Compound & Symmetry & System & Functional & ΔE_H* (HSE06) [eV] \\
\hline
InZr2Te4 & P2/m, no. 10 & (0 0 1) surface & an ML model of the study of adsorption in HSE06 (starting from r²SCAN's structures) & 0.91 \\